Surrogate-model predictions

[ML-estimated HSE06] o-HfO2 in Pca21, B on Hf's site next to interstitial C (remark: shallow levels aren't counted): -3/-4 level relative to the VBM = 5.61 eV